Formula  Symmetry  Method  Predicted smallest direct gap [eV]
AuAlWO6  P21/c  ML-r2SCAN meta-GGA  1.71